Estimated by a model fitted to DFT

ML-estimated r²SCAN+rVV10 gives the orthorhombic MgB₇(010)/cubic CdS(110) interface a work of separation of 2.39 J/m².

ML-estimated r²SCAN+rVV10 gives the tetragonal InGaAs₂(112) [zincblende (110)]/γ-Mg₂GeO₄(110) interface a work of separation of 1.63 J/m².